These calculated values have been blurred a little, so none is exact

At the approximate HSE06 level, an arsenic atom occupying a boron site in zinc-blende BAs shows a (+1/0) level measured from the valence band maximum of 1.23 eV.
According to approximate r2SCAN, Al_int in the +3 charge state in GaAs (zinc-blende) has a rate-limiting migration barrier (in all three dimensions) of 0.68 eV.